Neural-network predictions for real and hypothetical materials

At the ML-DFT-r2SCAN level, Ga<sub>3</sub>Ba<sub>3</sub>N<sub>5</sub> (space group #2) (remark: without LO-TO splitting) shows a highest zone-center phonon of 666 cm-1.